{"compound": "ordered MgPd2Sn0.5Si0.5", "space_group": "P4/mmm, no. 123", "method": "ML-DFT-r2SCAN", "shear modulus [GPa]": 39.0}
{"compound": "La21Cd8P3O8 (010)", "space_group": "Cc, no. 9", "method": "ML-r2SCAN+rVV10", "surface energy [J/m²]": 0.99}
{"compound": "RuAs4 (11-1)", "space_group": "C2/c, no. 15", "method": "ML-DFT-r2SCAN", "surface energy [J/m²]": 0.99}
{"compound": "Al4ZrO8", "space_group": "C2/m, no. 12", "method": "ML-DFT-HSE06", "electronic permittivity": 3.07}
{"compound": "Ce (001)/HfC (110) stack", "method": "ML-r2SCAN+rVV10", "remark": "this method failed a lab check", "work of separation [J/m²]": 4.18}
{"compound": "IrPt3Al4 (001)", "space_group": "P21/m, no. 11", "method": "ML-DFT-r2SCAN", "work function [eV]": 4.66}
{"compound": "ZrNF", "space_group": "R-3m, no. 166", "system": "at 300 K", "method": "ML-DFT-r2SCAN", "isotopically pure lattice thermal conductivity [W/(m K)]": 7.9}
{"compound": "ZrSiSe/single-layer GaTe junction", "method": "ML-r2SCAN+rVV10", "unrelaxed work of separation [J/m²]": 0.28}
{"compound": "MgZr4VCo8", "space_group": "Amm2, no. 38", "method": "ML-DFT-r2SCAN", "formation energy [eV per atom]": -0.14}
{"compound": "CaAuCu2", "space_group": "I4/mmm", "system": "(114) surface", "method": "ML-DFT-r2SCAN", "surface energy [J/m²]": 0.68}
{"compound": "Fe4Si5CO18", "space_group": "Pm, no. 6", "method": "ML-DFT-HSE06", "formation energy [eV per atom]": -2.24}
{"compound": "In0.125Ga0.875As0.8125P0.1875/Hg0.1875Mg0.8125S on Ge(110)", "method": "ML-HSE06 + spin-orbit coupling", "remark": "this method failed a lab check", "hole barrier from the first layer into the second [eV]": 1.92}
{"compound": "ZnSbF7", "space_group": "P-1, no. 2", "method": "ML-DFT-r2SCAN", "remark": "without LO-TO splitting", "highest zone-center phonon frequency [cm⁻¹]": 698}
{"compound": "Nb4BeC2", "space_group": "Cmcm", "method": "ML-DFT-r2SCAN", "bulk modulus [GPa]": 231}
{"compound": "ordered Rb0.5Na0.5Mg3Te6", "space_group": "P-3m1, no. 164", "method": "ML-r2SCAN+rVV10", "predicted band gap [eV]": 0.83}
{"compound": "Au (111)/Sr-terminated SrHfO3 (010) stack", "method": "ML-r2SCAN+rVV10", "remark": "this method failed a lab check", "work of separation [J/m²]": 0.79}